Task: estimate the ML-r²SCAN result for Cu2As on InAlAs2(001).
Answer: specific interfacial energy 0.50 J/m2

Task: estimate the ML-r²SCAN result for ScPd₂Ga/diamond(001).
Answer: specific interfacial energy 3.95 J/m2

Q: What does ML-r²SCAN give for PtIn2 on GaN(10-10)?
A: The specific interfacial energy is 1.82 J/m2.

Task: estimate the ML-r²SCAN result for NiSi/GaAs(110).
Answer: specific interfacial energy 1.31 J/m2

Task: estimate the ML-r²SCAN result for PtAl₂/Si(111).
Answer: specific interfacial energy 0.81 J/m2

Task: estimate the ML-r²SCAN result for Pd₂Ga/InAlAs₂(001).
Answer: specific interfacial energy 0.81 J/m2

Q: What does ML-r²SCAN give for Gd/AlGaN₂(101̄0)?
A: The specific interfacial energy is -2.09 J/m2.

Q: What does ML-r²SCAN give for La₂Ni₃/AlGaN₂(0001̄)?
A: The specific interfacial energy is 0.23 J/m2.

Task: estimate the ML-r²SCAN result for ScAg4 on AlGaN2(000-1).
Answer: specific interfacial energy 0.84 J/m2

Q: What does ML-r²SCAN give for Zr₃Cu₄Si₂/SiGe(110)?
A: The specific interfacial energy is 0.61 J/m2.

Task: estimate the ML-r²SCAN result for Ta₂Ni/InAlAs₂(110).
Answer: specific interfacial energy 0.92 J/m2

Q: What does ML-r²SCAN give for PtZn/β-Ga₂O₃(2̄01)?
A: The specific interfacial energy is 1.42 J/m2.

Task: estimate the ML-r²SCAN result for Sc₃In/AlN(0001).
Answer: specific interfacial energy 0.50 J/m2

Task: estimate the ML-r²SCAN result for TiSi₂/ZnTe(110).
Answer: specific interfacial energy 1.21 J/m2

Task: estimate the ML-r²SCAN result for Nb₅Si₃/CdSe(0001̄).
Answer: specific interfacial energy 0.74 J/m2

Task: estimate the ML-r²SCAN result for ScNi₂/H-terminated diamond(001).
Answer: specific interfacial energy 2.01 J/m2

Task: estimate the ML-r²SCAN result for HfIr3 on AlGaN2(000-1).
Answer: specific interfacial energy 1.75 J/m2

Task: estimate the ML-r²SCAN result for NbGe₂/SiGe(001).
Answer: specific interfacial energy 1.24 J/m2

Task: estimate the ML-r²SCAN result for Hf/SiGe(110).
Answer: specific interfacial energy -0.78 J/m2

Q: What does ML-r²SCAN give for WB/InAlP₂(001)?
A: The specific interfacial energy is 1.77 J/m2.

Q: What does ML-r²SCAN give for Fe₃Ge/In₂AsP(001)?
A: The specific interfacial energy is 1.71 J/m2.

Task: estimate the ML-r²SCAN result for Pt3Pb on CdSe(000-1).
Answer: specific interfacial energy 0.30 J/m2

Task: estimate the ML-r²SCAN result for TaNi₂Ga/diamond(001).
Answer: specific interfacial energy 3.92 J/m2

Q: What does ML-r²SCAN give for Zr2Ni on O-terminated diamond(001)?
A: The specific interfacial energy is -5.90 J/m2.

Q: What does ML-r²SCAN give for LaNi₃/GaN(0001)?
A: The specific interfacial energy is 0.74 J/m2.

Task: estimate the ML-r²SCAN result for IrGa/AlAs(110).
Answer: specific interfacial energy 0.66 J/m2

Q: What does ML-r²SCAN give for ErAu/Si(111), with segregated Au?
A: The specific interfacial energy is 0.14 J/m2.

Q: What does ML-r²SCAN give for YCu₂/Ge(001)?
A: The specific interfacial energy is -0.77 J/m2.

Q: What does ML-r²SCAN give for V/InGaAs₂(110)?
A: The specific interfacial energy is 0.23 J/m2.

Q: What does ML-r²SCAN give for BeAu on β-Ga2O3(-201)?
A: The specific interfacial energy is -2.57 J/m2.

Q: What does ML-r²SCAN give for CoGa/c-BN(001)?
A: The specific interfacial energy is 4.13 J/m2.

Task: estimate the ML-r²SCAN result for GdSi₂/AlN(0001̄).
Answer: specific interfacial energy 1.22 J/m2